Surrogate-model predictions

crystal & method & remark & work of separation [J/m²] \\
\hline
orthorhombic IrGe (011) deposited on cubic SnTe (100) & ML-r2SCAN+rVV10 & this method failed a lab check: work of separation & 1.34 \\
Fm-3m Pd(111) on Pnma Nb2C(100) & ML-r2SCAN+rVV10 & - & 4.34 \\
Fddd TiGe2(111) on I4/mmm SrGa4(101) & ML-r2SCAN+rVV10 & - & 1.63 \\
Cr (110) bonded to Ru-terminated RuSi (111) (caesium chloride structure) & ML-r2SCAN+rVV10 & this method has passed no lab check, and failed one on pairs that react & 4.03 \\
tetragonal Nb5Se4 (110) deposited on cubic LaP (100) & ML-r2SCAN+rVV10 & this method failed a lab check: work of separation & 0.88 \\
tetragonal TaP (001) deposited on tetragonal Y2BiO2 (001) & ML-r2SCAN+rVV10 & - & 2.74 \\
Hf (0001) bonded to ZrO2 (100) (polar orthorhombic hafnia structure) & ML-r2SCAN+rVV10 & this method failed a lab check: a work of adhesion's change between two substrates & 2.71 \\
Fm-3m Rh(110) on P4/nmm LaCuOS(001) & ML-r2SCAN+rVV10 & this method failed a lab check: work of separation & 2.68 \\
Fm-3m Ni(100) on F-43m GaAs(100) & ML-r2SCAN+rVV10 & this method failed a lab check: work of separation & 3.25 \\
Pm-3m FeCo(110) on P63/mmc K3As(10-10) & ML-r2SCAN+rVV10 & this method failed a lab check: work of separation & 0.6 \\
orthorhombic SrSn (010) deposited on cubic HoTl (100) & ML-r2SCAN+rVV10 & - & 1.32 \\
tetragonal Nb3B2 (111) deposited on tetragonal KN3 (112) & ML-r2SCAN+rVV10 & this method failed a lab check: work of separation & 1.14 \\
Fm-3m LaSe(100) on I4/mcm Hf2Si(101) & ML-r2SCAN+rVV10 & - & 1.81 \\
Immm RbO(011) on Pmc21 AlGaN2(100) [wurtzite (11-20)] & ML-r2SCAN+rVV10 & - & 0.5 \\
hexagonal C (0001) deposited on trigonal BaMg2As2 (0001) & ML-r2SCAN+rVV10 & this method failed a lab check: work of separation & 0.34 \\
hexagonal AuSn (10-11) deposited on tetragonal WSi2 (110) & ML-r2SCAN+rVV10 & - & 2.05 \\
R-3m RbErO2(10-14) on I41/a SrWO4(112) & ML-r2SCAN+rVV10 & - & 0.88 \\
tetragonal YSi2 (001) deposited on D03 Fe3Al (110) & ML-r2SCAN+rVV10 & - & 3.16 \\
P63/mmc C(0001) on Pm-3m SrHg(111) & ML-r2SCAN+rVV10 & - & 0.62 \\
rutile RuO2 (100) deposited on cubic NbO (100) & ML-r2SCAN+rVV10 & - & 4.65 \\
cubic ScS (100) deposited on SiO2 (001) [P4_12_12] & ML-r2SCAN+rVV10 & this method failed a lab check: work of separation & 2.03 \\
hexagonal Ni3N (0001) deposited on cubic GaAs (111)A & ML-r2SCAN+rVV10 & this method failed a lab check: work of separation & 2.47 \\
P4/mmm PdHg(111) on Fm-3m ThSe(100) & ML-r2SCAN+rVV10 & - & 2.16 \\
orthorhombic ZrPtGe (101) deposited on chalcopyrite MgGeP2 (110) & ML-r2SCAN+rVV10 & this method failed a lab check: work of separation & 2.2 \\
cubic Ir (110) deposited on rhombohedral LaCuO2 (01-12) & ML-r2SCAN+rVV10 & this method failed a lab check: work of separation & 1.84 \\
tetragonal Ba4Sb2O (101) deposited on rhombohedral SmSI (0001) & ML-r2SCAN+rVV10 & - & 0.42 \\
P4/mbm Nb3B2(100) on I4/mmm K2MgH4(001) & ML-r2SCAN+rVV10 & this method failed a lab check: work of separation & 0.78 \\
rock-salt LaBi (100) deposited on tetragonal TiAl (001) & ML-r2SCAN+rVV10 & - & 2.19 \\
rock-salt NdTe (100) deposited on cubic SrHg (100) & ML-r2SCAN+rVV10 & - & 0.95 \\
TaN (10-10) [P-6m2] deposited on CsCl-type TbZn (100) & ML-r2SCAN+rVV10 & - & 3.1 \\
P6/mmm YSi2(11-20) on Fm-3m PbS(110) & ML-r2SCAN+rVV10 & this method failed a lab check: work of separation & 0.71 \\
rhombohedral PtTe (0001) deposited on hexagonal Ta2AlC (0001) & ML-r2SCAN+rVV10 & - & 2.34 \\